Neural-network predictions for materials that may not exist (not calculations).

According to ML-HSE06 on a learned potential's paths, V_S migration in Yb₂O₂(SO₄) (space group P1) (ion charge: 3, path: the easiest) has a barrier height for migration of 2.14 eV. At the ML-r²SCAN+rVV10 with HSE06 band edges level, hexagonal AlB₂(0001) deposited on cubic CeO₂(111) (remark: this method failed a lab check) shows an n-type Schottky barrier of 0.78 eV. At the ML model of the study of a defect (r²SCAN, against HSE06's band edges) level, interstitial Li in Sm2SiO5 (space group P21/c) (remark: further charges may be stable) shows a defect formation energy E_f (EF at midgap, most favorable chemical potentials) of 0.02 eV. At the ML-r²SCAN with hybrid band edges level, a Si channel with an a-Sr₀.₉La₀.₁O₀.₆₄N₀.₂₇ dielectric (remark: a learned potential made the glass; this method failed a lab check) shows a CBO (Sr₀.₉La₀.₁O₀.₆₄N₀.₂₇ relative to Si) of 0.21 eV. At the ML-HSE06 with spin–orbit coupling level, the In₀.₅₆₂₅Ga₀.₄₃₇₅P₀.₂₅Sb₀.₇₅/InₓAl₁₋ₓAs (x = 0.6875) interface grown on GaSb(001) (remark: this method failed a lab check) shows a VBO (In₀.₅₆₂₅Ga₀.₄₃₇₅P₀.₂₅Sb₀.₇₅ relative to In₀.₆₈₇₅Al₀.₃₁₂₅As) of 0.55 eV. According to ML-r²SCAN+rVV10, V₃O₃Fe (space group R3̄) has a formation enthalpy of -1.73 eV atom⁻¹. At the ML-r²SCAN+rVV10 level, trigonal Si₃N₄(101̄0)/orthorhombic InGaN₂(110) [wurtzite (10-10)] (remark: this method failed a lab check) shows a W_sep of 2.49 J/m². According to ML-r²SCAN+U, Co2(SeH)3Br (space group P3) (remark: without LO-TO splitting) has a highest-frequency Γ mode without LO–TO splitting of 2777 1/cm. At the ML-r2SCAN meta-GGA level, Ti₅Fe₂AlC₅ (space group P4/mmm) shows a shear modulus of elasticity of 149 GPa. According to ML-r2SCAN meta-GGA, the dilute limit of Ga doping in α-tantalum has an E_sol relative to the pure solute element of -0.40 eV. According to ML-r²SCAN+rVV10, amorphous Te₀.₅₅Ga₀.₂₃Sb₀.₂₂ (remark: a learned potential made the glass) has a dens. of 5.57 g/cm³. According to ML-r²SCAN+rVV10 with HSE06 band edges, the AuIn₂(111)/WSSe monolayer (S side down) contact (remark: this method failed a lab check) has an n-type Schottky barrier of 0.42 eV. At the ML-HSE06 with spin–orbit coupling level, the AlAs₀.₅P₀.₂₅Sb₀.₂₅/Ge interface grown on Si₀.₅Ge₀.₅(001) (remark: this method failed a lab check) shows a VBO (AlAs₀.₅P₀.₂₅Sb₀.₂₅ relative to Ge) of -0.82 eV. According to ML-HSE06 hybrid DFT, K₂PbF₄ (space group Pbam) has an estimated band gap of 5.18 eV. According to ML-r2SCAN meta-GGA, Dy₂HfZr₃Cu₆Ru₁₂ (space group P3̄m1) has a plasma energy ħω_p of 3.43 eV. According to ML-HSE06 hybrid DFT, amorphous Si₀.₅₅Ta₀.₃₆La₀.₀₉O₂.₁₃ (remark: a learned potential made the glass) has an estimated energy gap including band tails of 5.17 eV. According to ML-r2SCAN meta-GGA, the (001) face of Rb₃IrF₆ (space group C2/m) has a valence band maximum below the vacuum level of 3.48 eV. According to ML-r2SCAN meta-GGA, the (331) face of Mg₂Rh₆N (space group Fm3̄m) has an E_vac − EF of 4.48 eV. At the ML-r²SCAN+rVV10 level, cubic BeS(100)/hexagonal CuAlO₂(101̄0) (remark: this method failed a lab check) shows a W_sep of 0.99 J/m². At the ML-r²SCAN+rVV10 with HSE06 band edges level, γ-AgI(110) deposited on cubic KMgF₃(100) shows a VBO (AgI relative to KMgF₃) of 3.66 eV. According to ML-DFT (PBEsol), ZrZnAl₂ (space group P4/mmm) has a shear modulus of elasticity of 86 GPa. At the ML-r²SCAN with HSE06 band edges level, Cr on Mg's site in MgAl2S4 (space group Pnma) (remark: further charges may be stable) shows a (+1/0) donor level above the valence band of 1.50 eV. At the ML-r²SCAN+rVV10 level, the Cu(111)/HfS₂ monolayer contact shows an unrelaxed W_sep of 0.96 J/m². At the ML-r2SCAN meta-GGA level, the (111̄) face of Ba₂ZnRh₂ (space group C2/m) shows a specific surface energy of 0.56 J/m². According to ML-r2SCAN meta-GGA, AgScCr₂O₈ (space group I4̄m2) has an estimated band gap of 0.83 eV. According to ML-r²SCAN, quasi-harmonic to first order, Ba₃CuSi₂O₈ (space group Pc) has a r²SCAN orientation-averaged coefficient of linear thermal expansion at room temperature of 10.6 10⁻⁶/K. According to ML-HSE06 with spin–orbit coupling, the GaAs₁₋ₓSbₓ (x = 0.9375)/AlₓGa₁₋ₓSb (x = 0.125) interface grown on InP(001) (remark: this method failed a lab check) has a CBO (Al₀.₁₂₅Ga₀.₈₇₅Sb relative to GaAs₀.₀₆₂₅Sb₀.₉₃₇₅) of 0.05 eV. At the ML-r2SCAN meta-GGA level, BaCa3F8 (space group Pm-3m) shows a CBM effective mass of 0.61 m₀. At the ML-r2SCAN meta-GGA level, SrNd₂Fe₂O₇ (space group P4₂/mnm) (temperature: 300 K) shows a lattice thermal conductivity κ_pure of isotopically pure material of 3.3 W/mK. At the ML-r²SCAN+rVV10 with HSE06 band edges level, the Tl(0001)/antimonene monolayer contact (remark: this method failed a lab check) shows an n-type Schottky barrier of 0.55 eV. According to ML-r²SCAN+rVV10 with HSE06 band edges, the HfTe₂/α-In₂Se₃ monolayer (octahedral In down) contact (remark: this method failed a lab check) has an n-type Schottky barrier of -0.16 eV. At the ML model of a dielectric-dependent hybrid with spin–orbit coupling level, the β-(AlₓIn₁₋ₓ)₂O₃ (x = 0.75)/β-Al₀.₅In₀.₂₅Ga₁.₂₅O₃ interface grown on β-AlGaO₃(010) (remark: this method failed a lab check) shows a CBO (β-Al₀.₅In₀.₂₅Ga₁.₂₅O₃ relative to β-Al₁.₅In₀.₅O₃) of -0.56 eV.